Surrogate-model predictions

formula, functional, ideal work of separation [J/m²]
iron borate (10-14) (R-3c) deposited on Ba2HfS4(001) (I4/mmm), ML-r²SCAN+rVV10, 0.6
YRh2(100) (Fd-3m) deposited on VIr3(100) (Pm-3m), ML-r²SCAN+rVV10, 5.1